Estimated by a model fitted to DFT

Calculations on a NbTe4(100) (P4/mcc)/CdBr2(0001) (P6_3mc) stack with ML-estimated r2SCAN+rVV10 (remark: this method failed a lab check: work of separation) yield a work of separation W_sep of 0.2 J m-2.

Calculations on a PtTe(0001) (R-3m)/CuRhO2(01-12) (R-3m) stack with ML-estimated r2SCAN+rVV10 (remark: this method failed a lab check: work of separation) yield a work of separation W_sep of 1 J m-2.

With ML-estimated r2SCAN+rVV10, we obtain for Imm2 Cu2SnTe3(101) on R-3m PdCoO2(0001) a work of separation W_sep of 2.7 J m-2.

With ML-estimated r2SCAN+rVV10, we obtain for P63/mmc Tc(10-10) on Pnma MgB4(101) (remark: this method failed a lab check: work of separation) a work of separation W_sep of 3.2 J m-2.

Calculations on an Y3Ge4(001) (Cmcm)/RbHoO2(10-11) (R-3m) stack with ML-estimated r2SCAN+rVV10 (remark: this method failed a lab check: work of separation) yield a work of separation W_sep of 1.1 J m-2.

With ML-estimated r2SCAN+rVV10, we obtain for W(110) on Ca-ended CaTiO3(010) (orthorhombic perovskite structure) (remark: this method failed a lab check: a work of adhesion's change between two substrates) a work of separation W_sep of 1.5 J m-2.

With ML-estimated r2SCAN+rVV10, we obtain for a Pd(110) (Fm-3m)/BeTe(111)B (F-43m) stack (remark: this method failed a lab check: work of separation) a work of separation W_sep of 2.1 J m-2.

With ML-estimated r2SCAN+rVV10, we obtain for Fm-3m LaBi(100) on P42/nmc ZrO2(101) (remark: this method failed a lab check: work of separation) a work of separation W_sep of 0.9 J m-2.

Calculations on a K3As(0001) (P6_3/mmc)/Ga2AsP(100) (P-4m2) [zincblende (110)] stack with ML-estimated r2SCAN+rVV10 yield a work of separation W_sep of 0.5 J m-2.

Calculations on a TiSi2(021) (Cmcm)/CoSi(110) (P2_13) stack with ML-estimated r2SCAN+rVV10 yield a work of separation W_sep of 2.7 J m-2.

With ML-estimated r2SCAN+rVV10, we obtain for I4/mcm Cr5B3(101) on Im-3m K(110) a work of separation W_sep of 1.4 J m-2.

With ML-estimated r2SCAN+rVV10, we obtain for I4/m Nb5Te4(110) on Fm-3m ThN(100) a work of separation W_sep of 1.3 J m-2.

With ML-estimated r2SCAN+rVV10, we obtain for a Zr(10-11) (P6_3/mmc)/TiW(110) (Fd-3m) [bcc (110)] stack a work of separation W_sep of 3.9 J m-2.

With ML-estimated r2SCAN+rVV10, we obtain for a PdTe(0001) (P6_3/mmc)/Bi3Se4(0001) (R-3m) stack a work of separation W_sep of 0.7 J m-2.

Calculations on a TiSi2(111) (Fddd)/Ti3Ge(110) (I-4) stack with ML-estimated r2SCAN+rVV10 yield a work of separation W_sep of 3.2 J m-2.

Calculations on P-3m1 Mg3Nb6O11(0001) on Pnnm FeAs2(001) with ML-estimated r2SCAN+rVV10 yield a work of separation W_sep of 1.4 J m-2.